non-crystalline AlZrHfOx (Al:Zr:Hf = 42:36:22) by ML-r2SCAN+rVV10 (remark: a learned potential made the glass) => E-modulus 147 GPa
RaCa2O3 [P-3m1, no. 164], (10-12) surface by ML-r²SCAN => E_vac − E_VBM 3.51 eV
CaCuSn [P63/mmc] by ML-r²SCAN => bulk modulus 53 GPa
RhNiP [P4/nmm] by ML-HSE06 => estimated bandgap energy 0.00 eV
Li3Ti3Al2O2 [Cm, no. 8] by ML-r²SCAN => estimated bandgap energy 0.00 eV
ScThAsO6 [P-31c] by ML-r2SCAN+U => shear elastic modulus 80 GPa
Rh3SBr7 [P3m1, no. 156], at 300 K by ML-r2SCAN+rVV10 => isotopically pure lattice thermal conductivity 5.7 W/m-K
NaCl [Fm-3m, no. 225], (331) surface by ML-r²SCAN => E_surf 0.32 J m-2
MoP/SiGe(100) Schottky junction by ML-r2SCAN with HSE06 band edges (remark: this method failed a lab check) => electron barrier height 0.68 eV
C9H14N4O4 [P21] by ML-r2SCAN+rVV10 => me* 8.6 m_e
NaCuO [I4/mmm, no. 139] by ML-r²SCAN => electronic part of the relative permittivity (εel) 4.17
Na3ZnCoO6 [C2/c, no. 15] by ML-r2SCAN+U (remark: without LO-TO splitting) => highest phonon wavenumber at q = 0 (without LO–TO splitting) 707 cm⁻¹
LaBr2Cl [P21/m, no. 11] by ML-r2SCAN+rVV10 => hole mass 1.77 m_e
CsAgHgCl6 [C2, no. 5] by ML-HSE06 => estimated bandgap energy 1.62 eV
N in hcp Co at 600 K by ML-r²SCAN => free energy of grain boundary segregation -0.52 eV
C7H8AuBrAs2 [P-1, no. 2] by ML-r2SCAN+rVV10 => me* 1.69 m_e
In0.375Al0.0625Ga0.5625P/Al0.9375Ga0.0625As interface, coherently strained to (001)-oriented In0.8125Al0.1875P by ML-HSE06 + SOC (remark: this method failed a lab check) => conduction band offset ΔEc (positive if lower in In0.375Al0.0625Ga0.5625P) 0.00 eV
non-crystalline Ge–As–Se (49 at.% Ge, 23 at.% As and 28 at.% Se) by ML-r²SCAN (remark: a learned potential made the glass) => low-frequency dielectric constant 20.4
Ca3Zn2V3O12 [P1, no. 1] by ML-r2SCAN+U => hole mass 15.9 m_e
Fe6CuSb [P-6m2, no. 187], (11-20) surface by ML-RPBE => O adsorption energy (RPBE) -0.45 eV
Ba2LaCu2Si2 [R-3m, no. 166], (10-14) surface by ML-r²SCAN => work function Φ 2.76 eV
Fe/3C-SiC(100) Schottky junction by ML-r2SCAN with HSE06 band edges (remark: this method failed a lab check) => electron barrier height 0.42 eV
ZnGaAl4 [Cmcm], (130) surface by ML-r2SCAN+rVV10 => E_surf 0.91 J m-2
C11H19NO5 [P21, no. 4], B incorporated on the C sublattice (B(C)) by ML-HSE06 (remark: further charges may be stable) => E(0/-) - E_VBM 2.68 eV